Estimated by a model fitted to DFT

With estimated HSE06, we obtain for Li on Al's site next to interstitial C in alpha-Al2O3 in R-3c a binding energy (positive if they attract) (Li_Al(-1) + C_i(+4) → Li_Al–C_i(+3)) of 3.63 eV.
Calculations on the (Ta<sub>Hf</sub> + Sc<sub>Hf</sub>) complex in monoclinic HfO<sub>2</sub> in #14 with ML-HSE06 yield a binding energy (positive if they attract) (Fermi level at the host's own trapped hole's level) of -0.09 eV.